crystalline In3TiC4 on amorphous HfO2 with 7 O/nm² between them by ML-r2SCAN meta-GGA (remark: a learned potential made the glass; this method failed a lab check) → WF_eff 4.40 eV
IrSb gate electrode on a-Al2O3, interfacial oxygen 4.5 nm⁻² by ML-r2SCAN meta-GGA (remark: a learned potential made the glass; this method failed a lab check) → WF_eff 5.35 eV
PtRe gate electrode on a-HfO2 by ML-r2SCAN meta-GGA (remark: a learned potential made the glass; this method failed a lab check) → WF_eff 4.62 eV
InTi gate electrode on a-HfO2, interfacial oxygen 4.5 nm⁻² by ML-r2SCAN meta-GGA (remark: a learned potential made the glass; this method failed a lab check) → WF_eff 3.89 eV
MoOs gate electrode on a-ZrO2 by ML-r2SCAN meta-GGA (remark: a learned potential made the glass; this method failed a lab check) → WF_eff 4.18 eV
crystalline IrPt gate electrode on a-HfSiO4 by ML-r2SCAN meta-GGA (remark: a learned potential made the glass; this method failed a lab check) → WF_eff 5.62 eV
Sn3W gate electrode on a-SiO2 by ML-r2SCAN meta-GGA (remark: a learned potential made the glass; this method failed a lab check) → WF_eff 4.24 eV
Hf3Cr on amorphous HfSiO4 by ML-r2SCAN meta-GGA (remark: a learned potential made the glass; this method failed a lab check) → WF_eff 3.90 eV
MnRu gate electrode on a-HfSiO4 by ML-r2SCAN meta-GGA (remark: a learned potential made the glass; this method failed a lab check) → WF_eff 4.53 eV
crystalline V3Ta gate electrode on a-Al2O3, interfacial oxygen 2 nm⁻² by ML-r2SCAN meta-GGA (remark: a learned potential made the glass; this method failed a lab check) → WF_eff 3.90 eV
InTi gate electrode on a-SiO2 by ML-r2SCAN meta-GGA (remark: a learned potential made the glass; this method failed a lab check) → WF_eff 4.13 eV
Y3Sb gate electrode on a-Al2O3 by ML-r2SCAN meta-GGA (remark: a learned potential made the glass; this method failed a lab check) → WF_eff 3.35 eV